Estimates, from a fitted model

ML-estimated bulk modulus B [GPa]:
Ca0.0444Zn0.6956Fe0.18Mg0.08Al1.99O4 = 212
Rh3P = 238
ZnAu0.96Cu0.04 = 129
MnAlCrO4 = 195
BaGeNi2 = 64
Au2O = 79
Sn0.85Ge0.15Te = 36.2
Mg0.1Ni0.9O = 190
Lu7As6O24 = 154
B5SrO7F3 = 53
Be0.35Zn0.65O = 159
LaSiPd = 106
Rb2Pr2Re2S2O9 = 58
CrAsTeSe2 = 38.3
Mn2C0.457N0.457 = 158
Sr5MoO8 = 97
B4CoS7 = 73
BaTiGeO5 [P2_1/c] = 96
K0.95Rb0.05F = 31.3
BeAs = 87
LaPbBrO2 = 52
KGe15 = 57
CaLiSb2 = 36.7
Ca2Se2Ag = 51